ML-r²SCAN+rVV10 with HSE06 band edges gives the CuZn(110)–ML SnO interface (remark: this method failed a lab check) a ΦBn of 1.44 eV.
ML-r2SCAN predicts that amorphous SiO2/HfO2 with an oxide layer of 50% In and 50% Y (remark: a learned potential made the glass; this method failed a lab check; the HfO2 is largely crystalline) has a threshold voltage shift of -0.263 V.
ML-HSE06 gives N6SeSrV (P-31c, #163) an estimated bandgap of 1.46 eV.
ML-r2SCAN predicts that Zn and Rh on each other's sites in ZnRh3O6 (Cmmm) (charge: 0) has an antisite pair formation energy (nearby sites) of 0.60 eV.